Surrogate-model predictions

α-Al2O3 (space group R-3c), Sn on Al's site next to a vacancy of O | ML-HSE06 (remark: shallow levels aren't counted) | (-/2-) thermodynamic transition level above the valence band edge 7.33 eV
monoclinic HfO2 (space group P21/c), B on Hf's site next to interstitial Na | ML-HSE06 (remark: shallow levels aren't counted) | (0/-) thermodynamic transition level above the valence band edge 4.87 eV
monoclinic ZrO2 (space group P21/c), S on O's site next to Ta on Zr's site | estimated HSE06 (remark: shallow levels aren't counted) | (7+/5+) thermodynamic transition level above the valence band edge 0.81 eV
GaAs, complex formed by a gallium monovacancy and the vanadium interstitial | surrogate HSE06 (remark: shallow levels aren't counted) | (+/0) thermodynamic transition level above the valence band edge 0.15 eV
2H-MoS2 (space group P63/mmc), Ge on Mo's site next to Li on Mo's site | surrogate HSE06 (remark: shallow levels aren't counted) | (2-/3-) thermodynamic transition level above the valence band edge 1.13 eV
hafnon (HfSiO4), complex formed by an aluminum dopant on a silicon site and an yttrium dopant on a silicon site (AlSi–YSi) | ML-estimated HSE06 (remark: shallow levels aren't counted) | (2+/+) thermodynamic transition level above the valence band edge 0.15 eV
diamond-cubic Ge (space group Fd-3m), interstitial Li next to interstitial vanadium (V, which isn't a vacancy) | estimated HSE06 (remark: shallow levels aren't counted) | (+/0) thermodynamic transition level above the valence band edge 0.61 eV
Si, complex formed by a silver substitutional and a beryllium substitutional (AgSi–BeSi) | estimated HSE06 (remark: shallow levels aren't counted) | (-/2-) thermodynamic transition level above the valence band edge 0.96 eV
tetragonal SnO, complex formed by a chlorine dopant on an oxygen site and a manganese dopant on a tin site (ClO–MnSn) | ML-HSE06 (remark: shallow levels aren't counted) | (+/0) thermodynamic transition level above the valence band edge 0.21 eV
wurtzite BeO (space group P63mc), C on O's site next to interstitial H | ML-estimated HSE06 (remark: shallow levels aren't counted) | (3+/+) thermodynamic transition level above the valence band edge 1.71 eV
bixbyite In2O3, complex formed by a fluorine dopant on an oxygen site and an iodine dopant on an oxygen site (FO–IO) | ML-predicted HSE06 (remark: shallow levels aren't counted) | (4+/2+) thermodynamic transition level above the valence band edge 0.28 eV
CaF2 (space group Fm-3m), C on Ca's site next to Mn on Ca's site | surrogate HSE06 (remark: shallow levels aren't counted) | (4+/3+) thermodynamic transition level above the valence band edge 0.91 eV
GaN, complex formed by an indium dopant on a gallium site and a phosphorus dopant on a gallium site (InGa–PGa) | ML-HSE06 (remark: shallow levels aren't counted) | (2+/0) thermodynamic transition level above the valence band edge 2.94 eV
α-quartz SiO2 (space group P3221), C on O's site next to interstitial O | ML-estimated HSE06 (remark: shallow levels aren't counted) | (2-/4-) thermodynamic transition level above the valence band edge 7.21 eV
β-Ga2O3 (space group C2/m), Ge on Ga's site next to Se on O's site | ML-HSE06 (remark: shallow levels aren't counted) | (5+/3+) thermodynamic transition level above the valence band edge 0.4 eV
ZrSiO4 (space group I4_1/amd, tetragonal), complex formed by an arsenic dopant on a zirconium site and a lutetium dopant on a silicon site (AsZr–LuSi) | estimated HSE06 (remark: shallow levels aren't counted) | (0/2-) thermodynamic transition level above the valence band edge 4.07 eV
fluorite CeO2, complex formed by a phosphorus dopant on a cerium site and a rhenium dopant on a cerium site (PCe–ReCe) | ML-predicted HSE06 (remark: shallow levels aren't counted) | (4+/3+) thermodynamic transition level above the valence band edge 2.43 eV
zinc-blende GaP (space group F-43m), Al on Ga's site next to interstitial N | ML-HSE06 (remark: shallow levels aren't counted) | (+/0) thermodynamic transition level above the valence band edge 0.43 eV
rutile GeO2, complex formed by the chromium interstitial and the fluorine interstitial (Cr_i–F_i) | estimated HSE06 (remark: shallow levels aren't counted) | (0/-) thermodynamic transition level above the valence band edge 3.71 eV
AlN, complex formed by a germanium dopant on an aluminum site and a lanthanum dopant on an aluminum site (GeAl–LaAl) | estimated HSE06 (remark: shallow levels aren't counted) | (2+/+) thermodynamic transition level above the valence band edge 0.14 eV
beta-Si3N4 (space group P63/m), Cd on Si's site next to P on Si's site | estimated HSE06 (remark: shallow levels aren't counted) | (0/-) thermodynamic transition level above the valence band edge 1.13 eV
hexagonal La2O3 (space group P-3m1), C on La's site next to In on La's site | ML-predicted HSE06 (remark: shallow levels aren't counted) | (5-/6-) thermodynamic transition level above the valence band edge 5.01 eV
InGaZnO4 (space group P2/m, monoclinic), complex formed by a lanthanum dopant on a zinc site and a sulfur dopant on an oxygen site (LaZn–SO), ordered alloy | estimated HSE06 (remark: shallow levels aren't counted) | (3+/+) thermodynamic transition level above the valence band edge 0.86 eV
MgO (space group Fm-3m), In on Mg's site next to interstitial Li | ML-HSE06 (remark: shallow levels aren't counted) | (+/0) thermodynamic transition level above the valence band edge 6.14 eV